| crystal | symmetry | method | hole-band spin splitting [meV] |
|---|---|---|---|
| CaMg2Zr2O7 | C2/c | ML-r2SCAN with spin–orbit coupling | 0.00 |
| Li3Ag(PO3)4 | R32 | ML-r2SCAN with spin–orbit coupling | 4.63 |
| RbNa₃MgSbBr₉ | P2₁2₁2₁ | ML-r2SCAN with spin–orbit coupling | 16.77 |
| Na₄PdAs₂S₈ | P-1 | ML-r2SCAN with spin–orbit coupling | 0.00 |
| SrY2O4 | Cmcm | ML-r2SCAN with spin–orbit coupling | 0.00 |
| Li₂(SH)(SeH) | Pm | ML-r2SCAN with spin–orbit coupling | 0.02 |
| NaScSnO4 | P21/c | ML-r2SCAN with spin–orbit coupling | 0.00 |
| Sm₂O₂Se | P-3m1 | ML-r2SCAN with spin–orbit coupling | 0.00 |
| Li₃Zn₂TaN₄ | Pnnm | ML-r2SCAN with spin–orbit coupling | 0.00 |
| Sc₄V₂O₁₁ | P1 | ML-r2SCAN with spin–orbit coupling | 0.28 |
| B₁₃H₁₃Cl₂BrN₂ | P-1 | ML-r2SCAN with spin–orbit coupling | 0.00 |
| KScP2S7 | Pc | ML-r2SCAN with spin–orbit coupling | 0.33 |
| Ra2HfTeO6 | Fm-3m | ML-r2SCAN with spin–orbit coupling | 0.00 |
| ordered W₀.₅Mo₀.₅N₂ | Cc | ML-r2SCAN with spin–orbit coupling | 8.80 |
| La3BiSe6 | Cmc21 | ML-r2SCAN with spin–orbit coupling | 6.96 |
| CaOsC5 | Imm2 | ML-r2SCAN with spin–orbit coupling | 30.02 |
| Cs2SO3 | P-3m1 | ML-r2SCAN with spin–orbit coupling | 0.00 |
| ordered Li₂CuSb₀.₅P₀.₅ | Pmn2₁ | ML-r2SCAN with spin–orbit coupling | 0.18 |
| K2BiIO6 | C2/m | ML-r2SCAN with spin–orbit coupling | 0.00 |
| Rb₃TaSeS₃ | R3m | ML-r2SCAN with spin–orbit coupling | 0.02 |
| FeScW₂O₈ | P-1 | ML-r2SCAN with spin–orbit coupling | 0.00 |
| Ge3Te2H42C21N4Cl2 | P-1 | ML-r2SCAN with spin–orbit coupling | 0.00 |
| Si₁₅H₉F₅N₂O | P-1 | ML-r2SCAN with spin–orbit coupling | 0.00 |
| Ge11H12N2O9 | P-1 | ML-r2SCAN with spin–orbit coupling | 0.00 |